Q: What does ML-HSE06 give for an interstitial H atom in GeO2 (P4_2/mnm, No. 136) (remark: further charges may be stable)?
A: The Ec − ε(1+/0) is 0.00 eV.

Q: What does ML-HSE06 give for an interstitial H atom in GdF3 (R-3c, No. 167) (remark: further charges may be stable)?
A: The Ec − ε(1+/0) is 3.40 eV.